Learned estimates of DFT results for possibly hypothetical materials (not simulated directly)

VGa$_{9}$Pd$_{10}$Au$_{6}$ (space group R3m) | ML-DFT (r2SCAN) | average linear thermal expansion coefficient at 300 K 15.4 ppm/K
Mg$_{2}$Fe$_{2}$Si$_{3}$O$_{10}$ (space group C2) | ML-DFT (r2SCAN) | B$_{0}$ 124 GPa
Zn(0001) on Ti-ended Ti2AlN(0001) (211 MAX structure) | ML-r2SCAN+rVV10 (remark: this method failed a lab check) | separation work 3.54 J m-2
a-In-Si-Sn-O (cation ratio In:Si:Sn = 46:36:18) | ML-r2SCAN+rVV10 (remark: a learned potential made the glass) | formation energy E$_{f}$ -2.21 eV atom⁻¹
AuGeNbO$_{5}$ (space group P-1), $\mathrm{Co_{Au}}$ | ML-r2SCAN with HSE06 band edges (remark: further charges may be stable) | E(0/-1) - E$_{VBM}$ 2.06 eV
amorphous Hf71Sc26Sb3 oxide | ML-r2SCAN with HSE06's shift (remark: a learned potential made the glass; this method failed a lab check) | estimated Tauc bandgap E$_{g}$ 5.26 eV
Au$_{6}$Zn$_{8}$Sn (space group R-3), $\mathrm{Va_{Au}}$ migration, path: the easiest | ML-r2SCAN on a learned potential's paths | diffusion barrier 1.01 eV
graphite contact to monolayer MoTe$_{2}$ | ML-r2SCAN+rVV10 with HSE06 band edges (remark: this method failed a lab check) | Φ$_{Bn}$ 0.85 eV
ordered BaSe$_{0.5}$S$_{0.5}$ (space group P-4m2) | ML-DFT (r2SCAN) | electronic contribution to the dielectric constant from r2SCAN 4.46
a-Hf-Y-O (cation ratio Hf:Y = 75:25) | ML-DFT (r2SCAN) (remark: a learned potential made the glass) | static dielectric constant ε$_{0}$ 19.3
amorphous Sb15Ge85 | an ML model of a learned potential | density 5.09 g cm⁻³
PbFe$_{2}$(VO$_{4}$)$_{2}$(OH)$_{2}$ (space group Cc) | ML-r2SCAN+U | shear modulus G 41.0 GPa
Li$_{2}$HPO$_{3}$·H$_{2}$O (space group P2$_{1}$/c) | ML-r2SCAN+rVV10 | electron effective mass 1.81 m_e
Ni$_{4}$O(PO$_{4}$)$_{2}$ (space group P-1), (110)-oriented surface, from the bulk band edges | ML-hybrid DFT (HSE06) | IP 7.94 eV
cubic TiN(100) grown on tetragonal NbAs(103) | ML-r2SCAN+rVV10 (remark: this method failed a lab check) | ideal work of separation (W$_{sep}$) 1.28 J m-2
a-Sr-Ta-O (cation ratio Sr:Ta = 51:49) | ML-r2SCAN with HSE06's shift (remark: a learned potential made the glass; this method failed a lab check) | estimated Tauc bandgap E$_{g}$ 5.20 eV
monoclinic ThBPO3N2(001) surface (space group P2_1/c), from the bulk band edges | ML-hybrid DFT (HSE06) | IP 7.15 eV
Ti$_{2}$IrAu$_{3}$ (space group Fddd) | ML-DFT (r2SCAN) | plasma frequency ω$_{p}$ 2.68 eV
glassy Ta$_{0.83}$Ca$_{0.17}$O$_{1.47}$N$_{0.52}$ | ML-r2SCAN with HSE06's shift (remark: a learned potential made the glass; this method failed a lab check) | estimated Tauc bandgap E$_{g}$ 3.62 eV
amorphous Hf76Al19Cu5 oxynitride with 31% N | ML-DFT (r2SCAN) (remark: a learned potential made the glass) | static dielectric constant ε$_{0}$ 20.4
CrNi$_{2}$Pt (space group I-4m2), (103)-oriented surface | ML-DFT (r2SCAN) | workfunction 4.52 eV
Ta6In3N2 (space group P63/mcm) | ML-DFT (r2SCAN) | shear modulus G 76 GPa
MnW on a-Al$_{2}$O$_{3}$ | ML-DFT (r2SCAN) (remark: a learned potential made the glass) | work of separation W$_{sep}$ without relaxation 2.53 J m-2
a-As-Se (49 at.% Se, balance As) | ML-r2SCAN+rVV10 (remark: a learned potential made the glass) | E-modulus 16.1 GPa